# Output of a DFT surrogate (not simulated directly)

ML-r2SCAN meta-GGA run on Li-Rh compound Li2Rh [P6/mmm, no. 191] finished: density of states at the Fermi level = 0.309 per eV per atom
ML-r2SCAN meta-GGA run on Co20Al3B7 (cobalt aluminum boride) [Fm-3m, no. 225] finished: density of states at the Fermi level = 0.684 per eV per atom
ML-r2SCAN meta-GGA run on Sr-Ca-La-Co compound SrCaLa2Co [P4/mmm, no. 123] finished: density of states at the Fermi level = 0.75 per eV per atom
ML-r2SCAN meta-GGA run on Y8Al15As8Pd5 [P4/mbm] finished: density of states at the Fermi level = 0.234 per eV per atom
ML-r2SCAN meta-GGA run on CuZnS2 (copper zinc sulfide) [I-42d, no. 122] finished: density of states at the Fermi level = 0.635 per eV per atom
ML-r2SCAN meta-GGA run on Y3Sc3RuSi2 (yttrium scandium ruthenium silicide) [P-62m, no. 189] finished: density of states at the Fermi level = 0.560 per eV per atom
ML-r2SCAN meta-GGA run on Li6Ge3Au5N4 [Pmc21, no. 26] finished: density of states at the Fermi level = 0.118 per eV per atom
ML-r2SCAN meta-GGA run on Hf12Ti7Co32Ge7 (hafnium titanium cobalt germanide) [Fm-3m, no. 225] finished: density of states at the Fermi level = 0.399 per eV per atom
ML-r2SCAN meta-GGA run on Ag-In-Al compound AgIn2Al [R3m, no. 160] finished: density of states at the Fermi level = 0.334 per eV per atom
ML-r2SCAN meta-GGA run on Hf-Ir-Cu-Pt compound Hf8IrCuPt2 [P2/m, no. 10] finished: density of states at the Fermi level = 0.579 per eV per atom
ML-r2SCAN meta-GGA run on Sr2Zn4Cr6Si3 (strontium zinc chromium silicide) [Pna21, no. 33] finished: density of states at the Fermi level = 0.255 per eV per atom
ML-r2SCAN meta-GGA run on TiAl3 (titanium trialuminide) [Pm-3m, no. 221] finished: density of states at the Fermi level = 0.548 per eV per atom
ML-r2SCAN meta-GGA run on YWSe2 [Pnma] finished: density of states at the Fermi level = 0.233 per eV per atom
ML-r²SCAN+rVV10 run on TlNiPuTeS2 [R-3m, no. 166] finished: density of states at the Fermi level = 0.387 per eV per atom
ML-r2SCAN meta-GGA run on Fe-Ru-Ag compound FeRu4Ag6 [I-42m, no. 121] finished: density of states at the Fermi level = 0.510 per eV per atom
ML-r2SCAN meta-GGA run on SrLa2Ga3Cu4Pd2 [P3m1, no. 156] finished: density of states at the Fermi level = 0.573 per eV per atom
ML-r2SCAN meta-GGA run on Ti2IrPdCu2P2 [P-4m2, no. 115] finished: density of states at the Fermi level = 0.542 per eV per atom
ML-r2SCAN meta-GGA run on Zr5Ge3Si [P63/mcm, no. 193] finished: density of states at the Fermi level = 0.477 per eV per atom
ML-r²SCAN+rVV10 run on Te2S [P63/mmc, no. 194] finished: density of states at the Fermi level = 0.0658 per eV per atom
ML-r2SCAN meta-GGA run on SrCu2As2 (strontium copper arsenide) [P4/nmm, no. 129] finished: density of states at the Fermi level = 0.332 per eV per atom
ML-r2SCAN meta-GGA run on La2As2Rh7F2 [Pmc21, no. 26] finished: density of states at the Fermi level = 0.479 per eV per atom
ML-r²SCAN+rVV10 run on Ba6Bi2PS [P21/c, no. 14] finished: density of states at the Fermi level = 0.393 per eV per atom
ML-r2SCAN meta-GGA run on Ni2InSe2S [Cc] finished: density of states at the Fermi level = 0.088 per eV per atom
ML-r2SCAN meta-GGA run on Mg-Hf-Bi compound Mg14HfBi [P-6m2, no. 187] finished: density of states at the Fermi level = 0.457 per eV per atom
ML-r2SCAN meta-GGA run on Hf-Au compound Hf5Au [Cmmm, no. 65] finished: density of states at the Fermi level = 0.92 per eV per atom
ML-r2SCAN meta-GGA run on Mg2Ag [Immm] finished: density of states at the Fermi level = 0.303 per eV per atom
ML-r2SCAN meta-GGA run on Y4Co4Zn [C2/m] finished: density of states at the Fermi level = 0.568 per eV per atom
ML-r2SCAN meta-GGA run on Ca-Sc-Zn compound CaScZn2 [P4/mmm, no. 123] finished: density of states at the Fermi level = 0.569 per eV per atom
ML-r2SCAN meta-GGA run on Mg-Ga-Al compound MgGaAl3 [P21/m, no. 11] finished: density of states at the Fermi level = 0.355 per eV per atom
ML-r2SCAN meta-GGA run on Fe-W-Pt compound Fe2W3Pt2 [C2/m, no. 12] finished: density of states at the Fermi level = 0.588 per eV per atom
ML-r2SCAN meta-GGA run on Cr-Co-Cu compound CrCo14Cu [Cm, no. 8] finished: density of states at the Fermi level = 0.78 per eV per atom
ML-r²SCAN+U run on BaLaCo2O6 (barium lanthanum cobalt oxide) [P4/mmm, no. 123] finished: density of states at the Fermi level = 0.173 per eV per atom